Machine-learning estimates, not calculations

## 4H-SiC (P63mc), complex of sulfur incorporated on the silicon sublattice and a hydrogen interstitial
estimated HSE06 results
remark: shallow levels aren't counted
trap level E_t − E_v (+1/0): 2.52 eV

## beta-Ga2O3 (C2/m), Cl on O's site next to interstitial C
ML-HSE06 results
remark: shallow levels aren't counted
trap level E_t − E_v (+2/+1): 2.71 eV

## hexagonal BN, complex of carbon incorporated on the boron sublattice and germanium incorporated on the boron sublattice
ML-predicted HSE06 results
remark: shallow levels aren't counted
trap level E_t − E_v (+1/0): 2.23 eV

## wurtzite GaN, complex of a sodium interstitial and a nickel interstitial
ML-HSE06 results
remark: shallow levels aren't counted
trap level E_t − E_v (+2/+1): 1.35 eV